Approximate values from a learned model for known or invented materials (not first-principles results)

Task: estimate the ML-r2SCAN result for ScAlB2O6 [C2/m].
Answer: energy separation ΔE to the next valence band 0.132 eV

Q: What does ML-r²SCAN+rVV10 give for AgYBaSe2S [Cmcm]?
A: The energy separation ΔE to the next valence band is 0.013 eV.

Q: What does ML-r²SCAN+rVV10 give for GaInTe3 [P-1]?
A: The energy separation ΔE to the next valence band is 0.090 eV.

Task: estimate the ML-r2SCAN result for CdGd2O6 [P321].
Answer: energy separation ΔE to the next valence band 0.002 eV

Task: estimate the ML-r2SCAN result for Al2Y13Gd3P2O32 [Fdd2].
Answer: energy separation ΔE to the next valence band 0.002 eV

Q: What does ML-r²SCAN+rVV10 give for BaH4P2O8 [P1]?
A: The energy separation ΔE to the next valence band is 0.035 eV.

Task: estimate the ML-r²SCAN+rVV10 result for RbKI2 [C2/m].
Answer: energy separation ΔE to the next valence band 0.007 eV

Task: estimate the ML-r²SCAN+rVV10 result for B6H10Ag4Br4N8S2 [P-1].
Answer: energy separation ΔE to the next valence band 0.074 eV